This document contains no calculations or measurements, only machine-learned estimates of what each named method would give. Some random noise has been added.

Note on the H(Ge)–Se(Si) complex in zincblende Si0.5Ge0.5 (ordered alloy structure): binding energy (positive if they attract) (between neutral defects) with ML-predicted HSE06 is 2.90 eV.
Q: What is the ML-predicted HSE06 binding energy (positive if they attract) (between neutral defects) for Pd on Ge's site next to interstitial vanadium in diamond-cubic Ge (Fd-3m)? A: about 1.8 eV.
In this work, the interstitial trapping energy (energy before capture minus energy after, neutral charge states throughout) for the defect in Si-I made by adding the Au interstitial to a single GeV defect at the ML-predicted HSE06 level is about 5.70 eV.
The entry for Pt on Ge's site next to interstitial O in zinc-blende SiGe (F-43m, an ordered alloy) records the ML-predicted HSE06 binding energy (positive = bound) for neutral pair from neutral constituents as about 0.0 eV.
Within ML-predicted HSE06, the stepwise interstitial binding energy for the defect in diamond-cubic Ge (Fd-3m) made by adding an interstitial Co atom to a vacancy decorated with one P on adjacent substitutional sites (remark: all defects neutral) comes to 4.10 eV.
Based on ML-predicted HSE06, the binding energy (energy released on pairing) for neutral defects for an In–Re defect pair (In_Si–Re_Ge) in zinc-blende Si0.5Ge0.5 (an ordered alloy) is estimated at -0.08 eV.
Modelling the S–Li complex (S_Si–Li_Ge) in zincblende Si0.5Ge0.5 (F-43m, an ordered alloy) with ML-predicted HSE06, one finds that the Eb (energy cost of separating the pair) for neutral defects is about 2.9 eV.
Result for the silver-selenium pair (Agᵢ–Se_Si) in diamond cubic elemental silicon, ML-predicted HSE06 level, E_bind (neutral pair from neutral constituents, positive = bound): 0.5 eV.
Method: ML-predicted HSE06; property: pair binding energy for neutral pair from neutral constituents (energy cost of separating the pair); structure: the Mg$_{\mathrm{Ge}}$–Co$_{\mathrm{i}}$ pair in α-germanium; value: 1.7 eV.
In the case of the dopant-decorated vacancy N3SbV in diamond cubic Si (Fd-3m) (remark: all defects neutral), the cumulative binding energy from ML-predicted HSE06 is 9.5 eV.
Next is Nb on Ge's site next to interstitial Al in zinc-blende SiGe (F-43m, an ordered alloy), where ML-predicted HSE06 puts the binding energy (positive if they attract) (between neutral defects) at 3.3 eV.
The value we adopt for the ML-predicted HSE06 trapping energy (energy released when the neutral cluster binds one more neutral interstitial) of the defect in Ge made by adding an extra H atom between lattice sites to a monovacancy with one Zn substituted in its first shell is about 2.15 eV.
